Properties predicted by machine learning (not simulated directly).

Within ML-HSE, MnSe$_5$Te (space group Pban) is found to have an estimated E$_g$ of 0.28 eV. Within ML-HSE, AlGaGe4As2O16 (space group P32) is found to have an estimated E$_g$ of 4.45 eV. Fr2RuF6 (space group No. 164) was studied in ML-HSE, where its estimated E$_g$ equals 2.48 eV. NiTeO$_2$ (space group P2$_1$) was studied in ML-HSE, where its estimated E$_g$ equals 2.53 eV. Al$_2$TlAu$_3$S$_3$ (space group P-1) was studied in ML-DD-RSH-CAM with spin-orbit coupling, where its estimated E$_g$ equals 1.17 eV. K2Al(IO3)6 (space group Cmmm) was studied in ML-HSE, where its estimated E$_g$ equals 0.00 eV. Sr2HBr2F (space group P4/nmm) was studied in ML-HSE, where its estimated E$_g$ equals 5.29 eV. Ra4In6O13 (space group Iba2) was studied in ML-HSEsol, where its estimated E$_g$ equals 1.53 eV.